Machine-learning estimates, not calculations

When the Fe (110) (Im-3m)/CuInSe$_2$ (101) (I-42d) interface is calculated with surrogate r2SCAN+rVV10 (remark: this method failed a lab check: work of separation), the work of separation is 1.86 J/m².